Machine-learning estimates, not calculations

[ML-estimated r2SCAN+rVV10] rhombohedral ScCl3(0001) on top of hexagonal WSe2(0001): work of separation per unit area = 0.2 J/m2